| Compound | Functional | Remark | Work of separation [J/m²] |
|---|---|---|---|
| CaMg2Sb2(10-11) with a LaYO3(100) overlayer | ML-r2SCAN+rVV10 | this method failed a lab check | 0.95 |
| P4/mcc NbTe4(100) on Cmce Ba2PdF6(100) | ML-r2SCAN+rVV10 | this method failed a lab check | 0.30 |
| YScO3(001) with a TaAs(101) overlayer | ML-r2SCAN+rVV10 | this method failed a lab check | 2.09 |
| CuInS2(110) with a CuGaTe2(110) overlayer | ML-r2SCAN+rVV10 | this method failed a lab check | 1.01 |
| Ti2AlN(0001) with a NaF(100) overlayer | ML-r2SCAN+rVV10 | this method failed a lab check | 0.86 |
| Mg4Ta2O9(0001) with a Dy(10-10) overlayer, coincidence cell 2 | ML-r2SCAN+rVV10 | this method failed a lab check | 1.85 |
| CoGa3(100) with a Sr2NBr(0001) overlayer | ML-r2SCAN+rVV10 | this method failed a lab check | 0.53 |
| KZnF3(100) with a Mg(0001) overlayer | ML-r2SCAN+rVV10 | this method failed a lab check | 1.05 |